Estimates, from a fitted model

Columns: ML-estimated fundamental gap [electronvolts]; ML-estimated highest phonon frequency [cm⁻¹]; ML-estimated low-frequency dielectric constant
KS3 = 2.4 500 7.2
Ce2 F2 O7 Ta2 = 2.9 840 24.6
Al2 Na1 Rb1 S4 = 4.3 510 7.9
KSmSe2 (R-3m) = 3.0 180 11.4
Cr2 Ge2 O17 Ta4 = 3.1 920 18.3
K3Y(AsS4)2 = 2.3 470 9.8
cubic SnTe0.86S0.14 (Fm-3m) = 0.20 71 165
CsMgAs0.92P0.08S4 = 2.7 500 7.7
K0.85Na0.15SrPS4 = 3.8 570 9.0
Ag3 S3 Y1 = 1.8 300 14.7
As2 Bi1 K1 S6 = 1.8 420 23.2
Cs5V5.25Ta15.75Se23 = 0.47 300 13.3
AgK2La3Se6 = 2.4 190 12.9
As1 H1 K2 O4 = 5.3 1700 6.6
K3 Sb1 Se11 Ta2 = 1.5 300 12.5
monoclinic InSb0.2Sm0.8I6 (C2/m) = 2.1 180 9.4
W0.97Hf0.03S2 = 2.0 450 11.2
In2 S3 Se1 Zn1 = 2.5 340 10.1
Fe1 H10 I5 N2 O1 = 2.0 2500 6.2
As2 Na2 Pt1 = 0.50 290 16.8
Br9 Na3 Pr2 = 4.7 190 8.3
ErNi0.8832Mo0.0768Sb = 0.20 200 20.6
Pr5.75Sc0.75In0.25Ag1.75O11 = 3.4 630 21.2
S1 Se2 Sm4 Te4 = 0.9 240 20.2
HgSe0.18S0.82 = 0.9 310 20.5
Ba1 Cd1 Hg3 K2 Te6 = 1.3 180 14.2
Al0.7In0.3As = 2.0 370 11.4
GaAs0.88Bi0.12 = 0.71 270 15.1
Ca2NCl0.75I0.25 = 3.0 460 12.3
monoclinic Al1 O3 Rb3 (C2/m) = 4.3 700 8.8
Er2Mo2.4O12W0.6 = 3.2 990 11.7
monoclinic Cl1 Cu2 O4 P1 (P21/m) = 2.7 1200 7.3